Approximate values: calculated results with some random noise added.

For reference, the approximate DFT-r2SCAN migration barrier (in all three dimensions) for Co_{i} diffusion in cubic B1 N1 (F-43m, zinc-blende, +1 charge state, unpaired electrons: 2) is 1.2 eV.
The metastable transition level above valence band (0/-1) for Ge on Zr's site in monoclinic ZrO2 (P21/c), according to approximate DFT-r2SCAN, is 3.37 eV.
The value we adopt for the approximate r2SCAN with HSE06 band edges electron barrier of a WSi2/ZnSe(001) stack (remark: this method failed a lab check: a barrier's change between two contacts on one III–V crystal; this method failed a lab check: a barrier's change between two nitrides or other such compounds on Si or Ge) is 1.26 eV.
The table lists the approximate DFT-r2SCAN transition level above valence band (+2/0) for the Sn–F complex (Sn_{In}–F_{O}) in monoclinic Ga1 In1 O4 Zn1 (P2/m, ordered arrangement of the alloy atoms) (remark: at or just beyond a band edge in HSE06) as about 2.1 eV.
The predicted unrelaxed work of separation for the crystalline W3YN4–a-ZrO2 interface, interfacial oxygen 4.5 nm⁻² (remark: a learned potential made the glass), using approximate DFT-r2SCAN, is about 4.39 J/m².
